Estimates, from a fitted model

# ML-estimated bulk modulus K [GPa]; ML-estimated volume per atom [Å³]; ML-estimated Young's modulus E [GPa]; ML-estimated thermal conductivity [W/(m K)]; ML-estimated Debye θ [K]
Rb₂Mg(CO₃)₂ | 49.8 13.4 66 2.12 356
KRh₂S₆ | 55 19.5 80 6.9 293
LaB₂ | 127 14.0 237 30.1 533
ZnAsRh | 132 15.4 129 8.2 293
ZnNaO₂ | 74 12.3 86 5.0 414
Ba₃MgP₂O₉ | 90 14.0 117 2.47 404
Tm₂Ni₂O₅ (#33) | 165 11.4 198 3.27 431
Nb₄InS₈ | 77 20 99 2.09 298